Properties predicted by machine learning for real and hypothetical materials.

Task: estimate the ML-r2SCAN+rVV10 result for Mn9H19C9NO (P2).
Answer: estimated energy band gap 0.51 eV